| formula | symmetry | functional | μ_0M_s [T] |
|---|---|---|---|
| hexagonal OsSc6Sb2 | P-62m, hexagonal | ML-r2SCAN | 0.052 |